# Properties predicted by machine learning for known or invented materials (not calculations)

[ML-DFT (r2SCAN)] a-Si0.55Al0.32Sc0.13O1.775 (remark: a learned potential made the glass): E_form = -3.1 eV/atom
[ML-DFT (r2SCAN)] a-Si0.88Al0.07Ti0.05OxNy (N/(N+O) = 0.22) (remark: a learned potential made the glass): E_form = -2.4 eV/atom